Machine-learning estimates, not calculations

| Compound | Space group | System | Method | Result |
|---|---|---|---|---|
| wurtzite AlN | - | Li on the Al site beside Ga in place of one N atom | estimated HSE06 | pair binding energy for a Fermi level at the conduction band's bottom -1.65 eV |
| m-HfO2 | - | first-neighbour pair formed by one F atom in place of a host O atom and substitutional C on the Hf site | ML-HSE06 | complex binding energy with E_F at the host's own trapped hole's level 0.16 eV |
| β-Si3N4 | - | nearest-neighbour pair of N occupying one Si site and the O interstitial | surrogate HSE06 | energy gain upon N_Si(-1) + O_i(0) → N_Si–O_i(-1) 2.59 eV |
| wurtzite GaN | P63mc | lithium interstitial beside a carbon interstitial | ML-predicted HSE06 | binding energy, neutral complex from neutral partners 1.49 eV |